Compound, Method, Remark, Electron barrier [eV]
Zr2Ni on AlGaN2(0001), ML-r²SCAN with HSE06 band edges, this method failed a lab check, 0.89
AlN (0001) with a BeAu overlayer, ML-r²SCAN with HSE06 band edges, this method failed a lab check, 2.71
SiGe (110) with a MoN overlayer, ML-r²SCAN with HSE06 band edges, this method failed a lab check, 0.67
NbB on AlP(110), ML-r²SCAN with HSE06 band edges, this method failed a lab check, 0.66
GaN (0001) with a TiCr2 overlayer, ML-r²SCAN with HSE06 band edges, this method failed a lab check, 0.52
"Si (110) with an YAu overlayer, with segregated Sb", ML-r²SCAN with HSE06 band edges, this method failed a lab check, 0.34
InGaAs2 (001) with an YRh5 overlayer, ML-r²SCAN with HSE06 band edges, this method failed a lab check, -0.13
Cd2SeTe (001) with an AuIn2 overlayer, ML-r²SCAN with HSE06 band edges, this method failed a lab check, -0.01
Pt7Cu on β-Ga2O3(001), ML-r²SCAN with HSE06 band edges, this method failed a lab check, 1.47
Ge (111) with a VNi2 overlayer, ML-r²SCAN with HSE06 band edges, this method failed a lab check, 0.60
ZnS (110) with a Ni2In overlayer, ML-r²SCAN with HSE06 band edges, this method failed a lab check, 1.55
4H-SiC (0001) with a MgAg overlayer, ML-r²SCAN with HSE06 band edges, this method failed a lab check, 1.43
GaN (0001) with an YAu overlayer, ML-r²SCAN with HSE06 band edges, this method failed a lab check, 1.12
AlGaSb2 (110) with a PdSn4 overlayer, ML-r²SCAN with HSE06 band edges, this method failed a lab check, 0.52
ZrNi2Si2 on AlGaAs2(110), ML-r²SCAN with HSE06 band edges, this method failed a lab check, 0.86
"Si (110) with a VNi2 overlayer, with segregated Ga", ML-r²SCAN with HSE06 band edges, this method failed a lab check, 0.58
"Co2Si on Si(111), with segregated Li", ML-r²SCAN with HSE06 band edges, this method failed a lab check, 0.44
Nb3Au2 on AlAs(110), ML-r²SCAN with HSE06 band edges, this method failed a lab check, 0.84
β-Ga2O3 (-201) with a Tb overlayer, ML-r²SCAN with HSE06 band edges, this method failed a lab check; 4f levels left out, -0.17
NiBi2 on AlN(10-10), ML-r²SCAN with HSE06 band edges, this method failed a lab check, 2.95
AlGaN2 (0001) with a VNi3 overlayer, ML-r²SCAN with HSE06 band edges, this method failed a lab check, 1.64
AlSb (001) with a WP2 overlayer, ML-r²SCAN with HSE06 band edges, this method failed a lab check, 0.95
O-terminated diamond (111) with an Er2Pt overlayer, ML-r²SCAN with HSE06 band edges, this method failed a lab check; 4f levels left out, 4.16
ZnTe (001) with an Y5Sn3 overlayer, ML-r²SCAN with HSE06 band edges, this method failed a lab check, 0.75